Approximate values from a learned model for known or invented materials (not calculations):

We ran ML-r²SCAN on Ag2VO2(PO4) [P-1] (remark: without LO-TO splitting) and found that its highest optical phonon frequency at Γ is 1101 cm-1.
When KNb5O13 [P21] is calculated with ML-r2SCAN+U, the m_h is 7.8 m_e.
We ran ML-r2SCAN+rVV10 on CsPuSbO6 [Imma] (temperature: 300) and found that its average lattice thermal conductivity κ_L at 300 K without isotope scattering (Boltzmann transport equation, r2SCAN) is 3.4 W/(m K).
When the (10-10) surface of Zr6Sb2P [P-62m] is calculated with ML-r2SCAN+rVV10, the electron work function is 3.89 eV.